# Properties predicted by machine learning for materials that may not exist

[ML-DFT-r2SCAN] ZrTi₄In₃SiPt in I4/mmm, titanium–platinum anti-site defect pair, charge: 0: energy to exchange two nearby atoms = 1.18 eV
[ML-r2SCAN+rVV10 with HSE06 band edges] rock-salt TbAs(100) contact on zinc-blende AlSb(100) (remark: this method failed a lab check; 4f levels left out): electron barrier = 1.39 eV